compound	space group	case	method	remark	result
TiCuRu$_2$	P2$_1$/m, no. 11	-	ML-DFT (r2SCAN)	-	colour parameter L* 83.4
MgLa$_2$O$_4$	Fd-3m, no. 227	temperature: 300 K	ML-DFT (r2SCAN)	-	four-phonon share of heat-carrying phonon scattering in per cent 9.3
KLiAl$_2$Te$_4$	Cmcm, no. 63	-	ML-r2SCAN+rVV10	-	cohesive energy per atom 3.36 eV/atom
HfPdSn(100) [F-43m] on CuInSe$_2$(110) [I-42d], fit 2	-	-	ML-r2SCAN+rVV10	-	potential step due to the interface dipole -0.59 eV
Mg$_3$AlSi$_3$N$_7$	Cmce, no. 64	-	ML-DFT (r2SCAN)	-	centroid of the phonon DOS 518 1/cm
RbLu4O6I	P6/mmm	-	ML-r2SCAN+rVV10	-	Ranganathan–Ostoja-Starzewski anisotropy index 2.17
Zr$_5$LaAl$_4$	P4/mmm, no. 123	-	ML-DFT (r2SCAN)	-	colour parameter L* 80.1
CaSiGa	P6$_3$mc, no. 186	-	ML-DFT (r2SCAN)	-	transverse acoustic velocity 3.65 km s⁻¹
Al$_2$InCu$_3$S$_6$	I-4, no. 82	-	ML-r2SCAN+rVV10 and r2SCAN	-	absolute value of the hydrostatic piezoelectric charge coefficient 0.01 pC/N
AlTa$_2$O$_6$	P4$_2$/mnm, no. 136	(001) slab, from the bulk band edges	ML-DFT (r2SCAN)	-	electron affinity χ 3.60 eV
BaSr6K	C2/m	-	ML-DFT (r2SCAN)	-	spectral reflectance R(λ) at 650 nm 73.4 %
Mg$_2$HgTe$_3$	Cc, no. 9	mercury on the tellurium site, optimal growth conditions for forming the defect	ML-r2SCAN+rVV10 with HSE06 band edges	further charges may be stable	formation energy in the +2 charge state with the Fermi level at the valence band maximum 0.07 eV
CaPtSb$_2$	Fmm2, no. 42	-	ML-r2SCAN+rVV10	-	product of resistivity and electron mean free path along the most favourable axis 16.0 ×10⁻¹⁶ Ω m²
Ni2O(YO3)	Pnma	-	ML-r2SCAN+U	-	bulk-to-shear modulus ratio 2.27
Hf$_6$Mg$_2$N	R-3m, no. 166	-	ML-DFT (r2SCAN)	-	interband ε$_2$ at 1.25 eV 28.5
BeAs2	C2/c	-	ML-DFT (r2SCAN)	-	stiffness matrix element C$_{66}$ 63.7 GPa